Surrogate-model predictions

## diamond-cubic Ge [Fd-3m], K on Ge's site next to Zn on Ge's site
ML-predicted HSE06 hybrid DFT results
binding energy Eb for neutral defects (energy cost of separating the pair): 1.84 eV

## anatase (titanium dioxide), complex formed by a substitutional magnesium impurity at the titanium site and a substitutional arsenic impurity at the titanium site (Mg_{Ti}–As_{Ti})
ML-estimated HSE06 hybrid DFT results
binding energy Eb for neutral defects (energy cost of separating the pair): 2.55 eV

## alpha-aluminum oxide, complex formed by a substitutional zinc impurity at the aluminum site and a substitutional calcium impurity at the aluminum site (Zn_{Al}–Ca_{Al})
surrogate HSE06 hybrid DFT results
binding energy Eb for Ca_{Al}× + Zn_{Al}× → (Ca_{Al}–Zn_{Al})× (energy cost of separating the pair): 0.58 eV

## m-hafnia, complex formed by an interstitial hydrogen atom and a substitutional zirconium impurity at the hafnium site (H_{i}–Zr_{Hf})
estimated HSE06 hybrid DFT results
binding energy Eb for Zr_{Hf}× + H_{i}• → (Zr_{Hf}–H_{i})• (energy cost of separating the pair): 0.01 eV

## wurtzite beryllium oxide [P63mc], vacancy-assisted diffusion of substitutional molybdenum on beryllium sites, -2 charge state
estimated HSE06 hybrid DFT results
migration barrier: 2.55 eV

## hexagonal boron nitride, complex formed by a substitutional phosphorus impurity at the boron site and a substitutional gallium impurity at the boron site (P_{B}–Ga_{B})
ML-predicted HSE06 hybrid DFT results
binding energy Eb for Ga_{B}× + P_{B}× → (Ga_{B}–P_{B})× (energy cost of separating the pair): 0.68 eV

## wurtzite AlN [P63mc], Ba on Al's site next to a vacancy of Al
surrogate HSE06 hybrid DFT results
binding energy Eb for Ba_{Al}′ + V_{Al}′′′ → (Ba_{Al}–V_{Al})′′′′ (energy cost of separating the pair): -0.3 eV

## molybdenite (molybdenum disulphide) [P63/mmc], complex formed by an interstitial fluorine atom and a substitutional silicon impurity at the sulfur site (F_{i}–Si_{S})
ML-predicted HSE06 hybrid DFT results
binding energy Eb for EF at midgap (energy cost of separating the pair): 0.61 eV